Surrogate-model predictions for real and hypothetical materials (not calculations)

## melt-quenched amorphous molybdenum-cobalt (83 at.% Mo and 17 at.% Co)
ML-DFT-r2SCAN results
remark: a learned potential made the glass
density: 9.86 g/cm³

## Rh2SiSe5 (C2/m)
ML-r2SCAN+rVV10 results
estimated band gap: 0.38 eV

## AlGe2Se (R-3m)
ML-DFT-r2SCAN results
electronic permittivity: 9.6

## (201)-oriented LiNi2Fe3O4(BO3)2 surface (Pbam)
ML-r2SCAN+U results
ionization potential: 5.44 eV